# Output of a DFT surrogate (not simulated directly)

When Cs3LuP2 (Ibam) is calculated with ML-r2SCAN+rVV10, the hole mass is 0.77 m_e.
We ran ML-r2SCAN on Sc2TiO5 (C2/c) and found that its hole mass is 2.77 m_e.
We ran ML-r2SCAN on Sr2LaAlGe2O9 (I4/mmm) and found that its hole mass is 1.91 m_e.
We ran ML-r2SCAN+rVV10 on Ca3MnCl8 (R-3m) and found that its hole mass is 3.3 m_e.
We ran ML-r2SCAN+U on Pb2NiMn3(PO4)6 (P1) and found that its hole mass is 6.1 m_e.
When C16H16N2OS (P-1) is calculated with ML-r2SCAN+rVV10, the hole mass is 9.6 m_e.
We ran ML-r2SCAN on Ba7ZnNb16O48 (Pm) and found that its hole mass is 5.9 m_e.
We ran ML-r2SCAN+rVV10 on Mn3TeCl10 (Pnn2) and found that its hole mass is 7.3 m_e.
We ran ML-r2SCAN+U on AgTeF5 (C2/c) and found that its hole mass is 4.6 m_e.
We ran ML-r2SCAN on CsNaLa8O12F2 (P321) and found that its hole mass is 4.4 m_e.
We ran ML-r2SCAN+rVV10 on C4Se3Cl4 (P3m1) and found that its hole mass is 2.58 m_e.
When Tl2AmP2S7 (P2_1/c) is calculated with ML-r2SCAN+rVV10, the hole mass is 9.9 m_e.